Surrogate-model predictions

crystal & theory & work of separation [J/m2] \\
\hline
WN(0001) on Fe(100) & ML-r2SCAN+rVV10 & 5.54 \\